crystal & method & remark & n-type Schottky barrier height [eV] \\
\hline
NiSi$_{2}$ contact on AlGaN$_{2}$(0001) & ML-r²SCAN with HSE06 band edges & this method failed a lab check & 1.35 \\
V$_{2}$Ga$_{5}$ contact on AlP(001) & ML-r²SCAN with HSE06 band edges & this method failed a lab check & 0.66 \\
YRh contact on GaAs(110) & ML-r²SCAN with HSE06 band edges & this method failed a lab check & 0.47 \\
NbB contact on InP(001) & ML-r²SCAN with HSE06 band edges & this method failed a lab check & 0.41 \\
Pt$_{2}$Ga$_{3}$ contact on GaP(001) & ML-r²SCAN with HSE06 band edges & this method failed a lab check & 1.34 \\
YPt3 on Ga2AsP(001) & ML-r²SCAN with HSE06 band edges & this method failed a lab check & 1.03 \\
ErS contact on Ge(001) & ML-r²SCAN with HSE06 band edges & this method failed a lab check; 4f levels left out & 0.64 \\
YRh contact on InGaP$_{2}$(001) & ML-r²SCAN with HSE06 band edges & this method failed a lab check & 0.54 \\
Pd$_{2}$B contact on BP(001) & ML-r²SCAN with HSE06 band edges & this method failed a lab check & 1.28 \\
Hf$_{5}$Ge$_{3}$ contact on α-Ga$_{2}$O$_{3}$(0001) & ML-r²SCAN with HSE06 band edges & this method failed a lab check & 0.05 \\
MgEr contact on AlGaSb$_{2}$(001) & ML-r²SCAN with HSE06 band edges & this method failed a lab check; 4f levels left out & 0.20 \\
Au$_{2}$Pb contact on InP(001) & ML-r²SCAN with HSE06 band edges & this method failed a lab check & 0.48 \\
VB2 on α-Ga2O3(0001) & ML-r²SCAN with HSE06 band edges & this method failed a lab check & 0.27 \\
ReSi on β-Ga2O3(001) & ML-r²SCAN with HSE06 band edges & this method failed a lab check & 0.28 \\
Hf5Ga3 on CdS(0001) & ML-r²SCAN with HSE06 band edges & this method failed a lab check & -0.36 \\
Cr$_{3}$Ga contact on c-BN(110) & ML-r²SCAN with HSE06 band edges & this method failed a lab check & 3.12 \\